crystal & functional & remark & φ_Bn [eV] \\
\hline
VH2 on InAs(001) & ML-r2SCAN with HSE06 band edges & this method failed a lab check & -0.5 \\
TaNi₂/indium arsenide (110) contact & ML-r2SCAN with HSE06 band edges & this method failed a lab check & -0.5 \\
HfMo2 on β-Ga2O3(-201) & ML-r2SCAN with HSE06 band edges & this method failed a lab check & -0.1 \\
ScSi on AlGaN2(0001) & ML-r2SCAN with HSE06 band edges & this method failed a lab check & 0.8 \\
lutetium diboride/diamond(001) contact & ML-r2SCAN with HSE06 band edges & this method failed a lab check & 4.2 \\
Sc₅Si₃/silicon(001) contact, with Cl segregation & ML-r2SCAN with HSE06 band edges & this method failed a lab check & 0.2 \\
CuGa2 on β-Ga2O3(100) & ML-r2SCAN with HSE06 band edges & this method failed a lab check & 0.4 \\
iron/AlGaN₂(10-10) contact & ML-r2SCAN with HSE06 band edges & this method failed a lab check & 1.9 \\
MgAg on InAlAs2(001) & ML-r2SCAN with HSE06 band edges & this method failed a lab check & 0.4 \\
scandium dodecaboride/gallium phosphide (001) contact & ML-r2SCAN with HSE06 band edges & this method failed a lab check & 0.9 \\
Mg2Au on GaP(001) & ML-r2SCAN with HSE06 band edges & this method failed a lab check & 1.1 \\
ZrZn/3C-SiC(001) contact & ML-r2SCAN with HSE06 band edges & this method failed a lab check & 0.3 \\
tungsten/6H-SiC(0001) contact & ML-r2SCAN with HSE06 band edges & this method failed a lab check & 1.0 \\
ScZn/cadmium telluride (001) contact & ML-r2SCAN with HSE06 band edges & this method failed a lab check & 0.2 \\
RuO2 on ZnO(10-10) & ML-r2SCAN with HSE06 band edges & this method failed a lab check & 0.9 \\
scandium monogermanide/diamond(111) contact & ML-r2SCAN with HSE06 band edges & this method failed a lab check & 4.0 \\
ZrNi on InGaAs2(001) & ML-r2SCAN with HSE06 band edges & this method failed a lab check & -0.2 \\
Ta₂Ni/N-terminated diamond(110) contact & ML-r2SCAN with HSE06 band edges & this method failed a lab check & 2.6 \\
palladium antimonide/F-terminated diamond(111) contact & ML-r2SCAN with HSE06 band edges & this method failed a lab check & 1.1 \\
VPd₂/gallium antimonide (110) contact & ML-r2SCAN with HSE06 band edges & this method failed a lab check & 0.4 \\
NiAs2 on Ge(110) & ML-r2SCAN with HSE06 band edges & this method failed a lab check & 0.6 \\
ytterbium/gallium nitride (10-10) contact & ML-r2SCAN with HSE06 band edges & this method failed a lab check & 1.0 \\
ScSe on N-terminated diamond(001) & ML-r2SCAN with HSE06 band edges & this method failed a lab check & 3.6 \\
erbium monosilicide/AlGaN₂(0001) contact & ML-r2SCAN with HSE06 band edges & this method failed a lab check; 4f levels left out & 0.9 \\
Sc₂Sb/gallium arsenide (110) contact & ML-r2SCAN with HSE06 band edges & this method failed a lab check & 0.4 \\
YNi on AlP(110) & ML-r2SCAN with HSE06 band edges & this method failed a lab check & 0.5 \\
MoIr/gallium nitride (000-1) contact & ML-r2SCAN with HSE06 band edges & this method failed a lab check & 1.1 \\
nickel arsenide/gallium nitride (10-10) contact & ML-r2SCAN with HSE06 band edges & this method failed a lab check & 1.1 \\
Nb₃Sb/gallium nitride (0001) contact & ML-r2SCAN with HSE06 band edges & this method failed a lab check & 0.7 \\
Ni2Si on GaN(000-1) & ML-r2SCAN with HSE06 band edges & this method failed a lab check & 0.8 \\
YCu5 on c-BN(001) & ML-r2SCAN with HSE06 band edges & this method failed a lab check & 3.5 \\
NbRh₃/aluminum nitride (000-1) contact & ML-r2SCAN with HSE06 band edges & this method failed a lab check & 2.3 \\